Values estimated by a neural network for possibly hypothetical materials.

ML-r2SCAN+rVV10 gives K3Na3Be2Te2S3 in #44 (300 K) an isotopically pure lattice thermal conductivity of 1.48 W/m·K.
ML-r2SCAN+rVV10 predicts that the monolayer GeS/NbSe2 interface has an unrelaxed work of adhesion of 0.34 J m-2.
ML-r2SCAN gives the (012) surface plane of LaSb3S6 in #11 a valence band maximum below the vacuum level of 5.61 eV.
ML-r2SCAN+rVV10 predicts that AgHg2AlS4 in #2 has an estimated E_gap of 0.97 eV.
ML-r2SCAN+rVV10 gives C12H9CaN3O4 in #2 a rigidity modulus of 8.6 GPa.
ML-r2SCAN with HSE06's shift gives Sb45Se13S42 glass (remark: a learned potential made the glass; this method failed a lab check) an estimated optical band gap E_g from the Tauc plot of 1.38 eV.
ML-r2SCAN+rVV10 with HSE06 band edges gives LaNbO4 (110) covered by CoSi2 (111) (remark: this method failed a lab check) an electron barrier height of 2.49 eV.
ML-r2SCAN+rVV10 predicts that Ba2GaAsTe5 in #62 has a rigidity modulus of 14.1 GPa.